Neural-network predictions for possibly hypothetical materials (not simulated directly):

LuScCu4 [F-43m], migration of the Cu vacancy, path: the easiest by ML-r2SCAN on a learned potential's paths -> migration barrier 0.74 eV